Output of a DFT surrogate for possibly hypothetical materials (not first-principles results):

cubic YPd$_3$ (110) on rhombohedral gallium oxide (01$\bar{1}$2) / ML-r²SCAN+rVV10 (remark: this method failed a lab check) / work of separation 2.1 J/m2